We used a machine-learned model to estimate what the named method would give for every value below; these are not calculations or measurements. Some random noise has been added.

Checked the estimated HSE06 hybrid DFT binding energy (positive if they attract) (between neutral defects) for Cl on Ge's site next to Na on Ge's site in diamond-cubic Ge (Fd-3m) and got 3.4 eV.
This section concerns a Pt–Ga defect pair (Pt$_{i}$–Ga$_{Si}$) in 4H-SiC, whose binding energy (positive if they attract) (between neutral defects) in estimated HSE06 hybrid DFT is about 3.3 eV.
For a system consisting of Ti(0001) on fluorite-structured CaF2(111) with 4.5e14 chlorine atoms per square centimetre where the two meet (remark: not checked against measurements), the estimated r2SCAN meta-GGA relaxed adhesion energy (work per area to split the interface, minimized over which surface keeps the impurity) is 0.2 J m⁻².
The dopant segregation energy (positive if the dopant prefers the semiconductor interior to every interface site) for an interstitial ruthenium atom at the junction of Nb3Rh and Si(001) (remark: an idealized interface), according to estimated r2SCAN meta-GGA, is -2.1 eV.
With the estimated HSE06 hybrid DFT functional, the trap binding energy (last interstitial only, all species neutral, positive if trapped) for an interstitial boron atom attached to a single In3V defect in diamond-cubic Ge (Fd-3m) works out to about 3.7 eV.
According to estimated HSE06 hybrid DFT, the cumulative binding energy for the dopant-decorated vacancy GaAl3V in Ge (remark: all defects neutral) equals 1.9 eV.
For reference, the estimated r2SCAN meta-GGA interfacial work of separation for fluorite-structured CaF2(111) coated with Ag(001), with an amount of chlorine equivalent to 0.45 ML at the boundary (remark: not checked against measurements) is about 0.1 J m⁻².
Density functional theory with estimated HSE06 hybrid DFT puts the binding energy E_b for neutral defects (energy released on pairing) for the Te_O–Sc_i complex in sinoite (disilicon dinitride oxide) at -0.18 eV.
When Y on Ge's site next to interstitial Ru in diamond-cubic Ge (Fd-3m) is treated with estimated HSE06 hybrid DFT, the complex binding energy (energy cost of separating the pair) for neutral defects is 2.30 eV.
We consider a complex of one vacancy and two Te and two C on adjoining lattice sites in Ge, for which the estimated HSE06 hybrid DFT total complex binding energy (summed formation energies of the neutral constituents minus that of the neutral cluster) is 5.3 eV.
